According to ML-r²SCAN+rVV10 and r²SCAN, gallium(III) telluride (Cc, no. 9) has a highest shear-mode piezoelectric charge coefficient of 5.9 pC/N.
According to ML-HSE06+SOC, the Si<sub>0.71875</sub>Ge<sub>0.21875</sub>Sn<sub>0.0625</sub>/In<sub>x</sub>Al<sub>1−x</sub>As (x = 0.0625) heterojunction (substrate: Si<sub>0.5</sub>Ge<sub>0.5</sub>(110)) has an estimated band gap of In<sub>0.0625</sub>Al<sub>0.9375</sub>As of 1.53 eV.
At the ML-r2SCAN level, MgAl<sub>3</sub>As<sub>3</sub>S (Pmc2<sub>1</sub>, no. 26) shows an atomisation energy per atom of 3.82 eV/atom.
According to ML-r2SCAN, La2IrPdGa4 (Amm2) has a resistivity–mean free path product (ρλ) of 16.1 ×10⁻¹⁶ Ω m².